{"formula": "B₁₄MoO₂₄", "sg": "#21", "xc": "ML-r2SCAN", "E_f [eV per atom]": -2.45}
{"formula": "CoAl/GaN(101̄0)", "xc": "ML-r²SCAN with HSE06 band edges", "remark": "this method failed a lab check", "electron Schottky barrier [eV]": 0.89}
{"formula": "B₃H₆C₃BrCl", "sg": "#15", "xc": "ML-r²SCAN+rVV10", "E_f [eV per atom]": -0.25}
{"formula": "Mg₂SnGeP₄", "sg": "#82", "xc": "ML-r2SCAN", "high-frequency dielectric constant ε∞": 8.2}